Machine-learning estimates for real and hypothetical materials.

crystal; theory; remark; ideal work of separation [J/m^2]
bilayer TaNi2Te3; ML-r2SCAN+rVV10; this method failed a lab check; 0.354